ML-DFT (r2SCAN) predicts that Li2Ce(PO4)2 (#141) has an estimated hydrostatic deformation potential of the lowest direct gap (dE/d ln V) of -3.52 eV.